| formula | symmetry | method | highest zone-centre LO frequency [cm⁻¹] |
|---|---|---|---|
| PtVO₃ | P4mm | ML-r²SCAN+U | 857 |